Surrogate-model predictions for real and hypothetical materials

ML-DFT-r2SCAN run on V2Al5Ge (P4/mmm) finished: average sound speed v_avg = 5.0 km/s